Rough figures, taken from calculations and perturbed at random

When the Al-F pair (Al<sub>Zr</sub>–F<sub>O</sub>) in HZO [Pc, no. 7] (modeled as an ordered alloy) is calculated with approximate HSE06, the (1+/0) CTL above the VBM is 0.97 eV.

We ran approximate HSE06 on the B-N pair (B<sub>Ge</sub>–N<sub>Ge</sub>) in alpha-germanium and found that its (3-/4-) CTL above the VBM is 1 eV.

When the Mg-P pair (Mg<sub>Si</sub>–P<sub>Si</sub>) in α-quartz silicon dioxide is calculated with approximate HSE06, the (0/1-) CTL above the VBM is 2.2 eV.

When the C-Mg pair (C<sub>O</sub>–Mg<sub>Zr</sub>) in monoclinic zirconium oxide is calculated with approximate HSE06, the (2-/4-) CTL above the VBM is 3.4 eV.

We ran approximate HSE06 on N at an interstitial site (N<sub>i</sub>) in monoclinic hafnium dioxide [P2<sub>1</sub>/c, no. 14] (remark: N_i can rearrange into a lower defect) and found that its (3+/2+) CTL above the VBM is 0.66 eV.

When the vacancy-H pair (Va<sub>Zn</sub>–H<sub>i</sub>) in wurtzite zinc(II) oxide [P6<sub>3</sub>mc, no. 186] is calculated with approximate HSE06, the (0/1-) CTL above the VBM is 0.61 eV.

We ran approximate HSE06 on the P-N pair (P<sub>Si</sub>–N<sub>i</sub>) in 4H-silicon carbide and found that its (1+/0) CTL above the VBM is 1.64 eV.

We ran approximate HSE06 on the F-F pair (F<sub>i</sub>–F<sub>i</sub>) in bixbyite indium sesquioxide (remark: F_i–F_i can rearrange into a lower defect) and found that its (1-/2-) CTL above the VBM is 1.05 eV.

We ran approximate HSE06 on the Ge-vacancy pair (Ge<sub>Ga</sub>–Va<sub>Ga</sub>) in beta-gallia [C2/m, no. 12] and found that its (0/2-) CTL above the VBM is 1.67 eV.

We ran approximate HSE06 on the N-Sb pair (N<sub>O</sub>–Sb<sub>Sn</sub>) in tetragonal rutile stannic oxide and found that its (1+/0) CTL above the VBM is 1.74 eV.

We ran approximate HSE06 on the S-vacancy pair (S<sub>As</sub>–Va<sub>Ga</sub>) in zincblende gallium(III) arsenide and found that its (1-/2-) CTL above the VBM is 0.04 eV.

When the N-C pair (N<sub>C</sub>–C<sub>i</sub>) in carbon [Fd-3m, no. 227] is calculated with approximate HSE06, the (1+/0) CTL above the VBM is 0.63 eV.

When the Y-O pair (Y<sub>La</sub>–O<sub>i</sub>) in hexagonal lanthanum(III) oxide [P-3m1, no. 164] is calculated with approximate HSE06, the (0/2-) CTL above the VBM is 1.87 eV.

We ran approximate HSE06 on the F-N pair (F<sub>O</sub>–N<sub>O</sub>) in cubic scandium(III) oxide [Ia-3, no. 206] and found that its (1-/2-) CTL above the VBM is 5.54 eV.

When a substitutional Au dopant (Au<sub>Si</sub>) in c-silicon is calculated with approximate HSE06 (remark: at or just beyond a band edge in HSE06), the (1-/2-) CTL above the VBM is 1.37 eV.

We ran approximate HSE06 on substitutional Nb on the Ti site (Nb<sub>Ti</sub>) in rutile titania [P4<sub>2</sub>/mnm, no. 136] (remark: sensitive to the host's soft mode) and found that its (1+/0) CTL above the VBM is 3.13 eV.